{"formula": "junction between Cd0.4375Zn0.5625Se and ZnTe0.1875Se0.8125, strained to Si (001)", "xc": "ML-HSE06 with spin–orbit coupling", "remark": "this method failed a lab check", "valence band lineup (first layer measured from the second layer) [eV]": -0.26}